formula, space group, method, result
tetragonal BeSb2, P41212, ML-r2SCAN+rVV10, hole mass 0.36 m_0
monoclinic Na3TaSe4, C2/c, ML-r2SCAN+rVV10, hole mass 1.69 m_0
C11H14N4O2, P1, ML-r2SCAN+rVV10, hole mass 8.9 m_0
orthorhombic La2Se2S, Cmc21, ML-r2SCAN+rVV10, hole mass 0.98 m_0
triclinic CuGe5BH5Cl3, P-1, ML-r2SCAN+rVV10, hole mass 1.29 m_0
Zn2V2O7·2H2O, P-1, ML-DFT (r2SCAN), hole mass 4.6 m_0
triclinic Dy4Y2MoO12, P-1, "ML-r2SCAN, averaged at 300 K, over all directions", mean hole effective mass mh* 3.9 m_0
orthorhombic Ba2Sr2Cd2GeS8, Pnma, ML-r2SCAN+rVV10, hole mass 1.51 m_0